Neural-network predictions for real and hypothetical materials (not simulated directly).

ML-DFT-r2SCAN run on O dissolved in Al at 500 K finished: intergranular segregation free energy = -0.3 eV